Surrogate-model predictions

formula; method; remark; ideal work of separation [J m⁻²]
Ca₃GeO(121) (Imma)/Ca₃SiO(100) (Pnma) interface; ML-estimated r2SCAN+rVV10; -; 2.05
CoSi(001) covered by Re(0001); ML-estimated r2SCAN+rVV10; this method has passed no lab check, and failed one on pairs that react; 4.3
Hf₂Si(101) (I4/mcm)/Sn(110) (I4₁/amd) interface; ML-estimated r2SCAN+rVV10; -; 2.62
TiAlN₂(001) (P4/mmm) [rock salt (100)]/KSnAs(10-10) (P6₃mc) interface; ML-estimated r2SCAN+rVV10; this method failed a lab check: work of separation; 0.96
TaSb₂(20-1) (C2/m)/TiSe₂(0001) (P-3m1) interface; ML-estimated r2SCAN+rVV10; -; 0.38
Y₂C₃(110) (I-43d)/HfN(100) (Fm-3m) interface; ML-estimated r2SCAN+rVV10; -; 2.05
P4/mmm MnAl(001) on Pm-3m BaSnO3(110); ML-estimated r2SCAN+rVV10; this method failed a lab check: work of separation; 2.47
YSb(100) (Fm-3m)/Ba₃Nb₂O₈(0001) (R-3m) interface; ML-estimated r2SCAN+rVV10; this method failed a lab check: work of separation; 0.27